Predictions of a model fitted to DFT for materials that may not exist (not simulated directly)

K2Y2Tl3Sb3O10 [P-1], (1-10) surface, from the bulk band edges by ML-HSE06 hybrid DFT -> ionization energy 4.83 eV
Sr$_4$SiN$_4$ [#14], (100) slab, from the bulk band edges by ML-HSE06 hybrid DFT -> ionization energy 2.33 eV
BaFe$_2$O$_8$·H$_2$O [#2], (010) slab, from the bulk band edges by ML-r2SCAN meta-GGA -> ionization energy 6.05 eV
Ag2ZnZrS4 [I-42m], (110) surface, from the bulk band edges by ML-r2SCAN meta-GGA -> ionization energy 6.23 eV
BAs [P63mc], (10-10) surface, from the bulk band edges by ML-HSE06 hybrid DFT -> ionization energy 4.76 eV
AgScW$_2$O$_8$ [#13], (010) slab, from the bulk band edges by ML-r2SCAN meta-GGA -> ionization energy 6.33 eV
C$_{16}$H$_{14}$CdN$_6$ [#14], (010) slab, from the bulk band edges by ML-HSE06 hybrid DFT -> ionization energy 6.10 eV
CoMoF6 [R-3], (01-12) surface, from the bulk band edges by ML-HSE06 hybrid DFT -> ionization energy 7.85 eV
Ba$_2$BiInSe$_5$ [#36], (100) slab, from the bulk band edges by ML-HSE06 hybrid DFT -> ionization energy 5.10 eV
CdLaAgO$_3$ [#11], (10-1) slab, from the bulk band edges by ML-HSE06 hybrid DFT -> ionization energy 5.55 eV
Rb5Mo4AsO16 [P-1], (10-1) surface, from the bulk band edges by ML-HSE06 hybrid DFT -> ionization energy 6.38 eV
Cd$_2$BeSe$_2$S [#36], (100) slab, from the bulk band edges by ML-HSE06 hybrid DFT -> ionization energy 6.41 eV
LaAgOSe [#67], (023) slab, from the bulk band edges by ML-HSE06 hybrid DFT -> ionization energy 4.98 eV
CuSiN2 [P21/c], (010) surface, from the bulk band edges by ML-r2SCAN meta-GGA -> ionization energy 5.39 eV
ScAl$_6$N$_7$ [#173], (21-31) slab, from the bulk band edges by ML-r2SCAN meta-GGA -> ionization energy 5.67 eV
Cs$_2$PtTe$_2$ [#12], (001) slab, from the bulk band edges by ML-HSE06 hybrid DFT -> ionization energy 2.65 eV